Properties predicted by machine learning for known or invented materials (not calculations)

ML-r2SCAN+rVV10 predicts that Fdd2 PtF4(010) on P-3m1 La2O3(0001) (remark: this method failed a lab check) has a work of separation (WoS) of 1.38 J/m².
ML-r2SCAN+rVV10 predicts that P42/mnm GeO2(101) on Pbam Ca2SnO4(111) (remark: this method failed a lab check) has a work of separation (WoS) of 1.41 J/m².